LaMg3Sb3 (space group R-3), Sb and Mg on each other's sites, charge: 0
functional: ML-r2SCAN+rVV10
energy cost of swapping two nearby atoms: 3.68 eV